Estimates for ideal, clean interfaces

According to ML-predicted r²SCAN+rVV10, CoSi(110) grown on SiSe2(010) (remark: this method failed a lab check: work of separation) has a separation work of 0.32 J m-2.

According to ML-predicted r²SCAN+rVV10, AlTi4N3(0001) grown on RhTe(10-11) has a separation work of 3.94 J m-2.